None of the values below was calculated or measured; each is a machine-learned estimate of what the named method would yield. Some random noise has been added.

The surrogate r²SCAN+rVV10 data give the relaxed separation energy per unit area for Nb(110) deposited over 13.7 atoms/nm² of F on rock salt-type NaCl(110) (remark: this method failed a lab check: a work of adhesion's change between two substrates) as 0.7 J/m^2.
Based on surrogate r²SCAN, the relaxed separation work for the Ir(111)/ZrO2(-111) (baddeleyite type) boundary decorated with Mg at 0.29 monolayer coverage (remark: not checked against measurements) is estimated at 1.2 J/m^2.
The relaxed separation energy per unit area that surrogate r²SCAN assigns to the Ru(0001)/Sr-terminated orthorhombic perovskite-type SrSnO3(010) junction incorporating 1.1e15 F atoms per square centimetre (remark: not checked against measurements) is about 0.80 J/m^2.
Result for an overlayer of Au(001) on rock salt-type TaC(001) with 3.8e14 O atoms per square centimetre at the buried interface (remark: this method has passed no lab check, and failed one on pairs that react), surrogate r²SCAN+rVV10 level, work of separation after relaxation: 1.0 J/m^2.
Method: surrogate r²SCAN; property: relaxed adhesion energy (work per area to split the interface, minimized over which surface keeps the impurity); structure: Pd(111) deposited over a sheet density of 6.0e14 Mg atoms per cm² on TiO2(101) (rutile type) (remark: not checked against measurements); value: 1.5 J/m^2.
The impurity-modified work of separation that surrogate r²SCAN assigns to the In(101)/V-terminated aluminium diboride-type VB2(0001) boundary decorated with O impurities at 7.2e14 cm⁻² (remark: not checked against measurements) is about 0.9 J/m^2.
At the surrogate r²SCAN level, the interfacial work of separation (both surfaces relaxed, impurity retained by the one that binds it more strongly) for the CuPd(110)-on-rutile-type RuO2(100) interface carrying 11.3 atoms/nm² of H (remark: not checked against measurements) is 1.27 J/m^2.
If surrogate r²SCAN is used for the Pd(001)/CrB-type VB(101) boundary decorated with O at 0.67 monolayer coverage (remark: not checked against measurements), the resulting work of adhesion (energy per area to part the interface into relaxed surfaces, leaving the impurity where the energy is lower) is 0.6 J/m^2.
When Ir(111)/Pt-terminated delafossite-type PtCoO2(0001) with 0.14 ML of S between film and substrate (remark: not checked against measurements) is treated with surrogate r²SCAN, the relaxed work of separation is 3.61 J/m^2.
For a system consisting of Ag(111) deposited over 1.3e15 B atoms per square centimetre on rutile-type RuO2(101) (remark: not checked against measurements), the surrogate r²SCAN work of adhesion (energy per area to part the interface into relaxed surfaces, leaving the impurity where the energy is lower) is 0.9 J/m^2.
For a system consisting of an interface holding 4.0e14 atoms/cm² of C between Fe(110) and rock salt-type HfC(001) (remark: not checked against measurements), the surrogate r²SCAN interfacial work of separation (both surfaces relaxed, impurity retained by the one that binds it more strongly) is 3.1 J/m^2.
We report the surrogate r²SCAN relaxed interfacial work of separation for anti-rutile-type Ti2N(111) coated with W(110), with 8.3e14 atoms/cm² of Mn at the boundary (remark: not checked against measurements) as 3.5 J/m^2.
Question: For NiAl(110) on Co2Si-type Ni2Si(210) with B impurities at 1.0e15 cm⁻² between them (remark: this method has passed no lab check, and failed one on pairs that react), what is the interfacial work of separation in surrogate r²SCAN+rVV10? Answer: 3.1 J/m^2.
The value we adopt for the surrogate r²SCAN+rVV10 interfacial work of separation of Ir(111) deposited over 1.0e15 atoms/cm² of N on rutile-type RuO2(101) (remark: this method has passed no lab check, and failed one on pairs that react) is 1.2 J/m^2.
